The interchange of one Ga atom and one Sb atom in ordered GaSb0.5P0.5 (space group I-42d, tetragonal) (charge: 0) was studied in ML-r²SCAN+rVV10, where its total energy change on exchanging the positions of two nearby atoms equals 1.67 eV.
monolayer InSe on TaN(100) was studied in ML-r²SCAN+rVV10, where its unrelaxed interfacial cleavage energy equals 2.59 J/m2.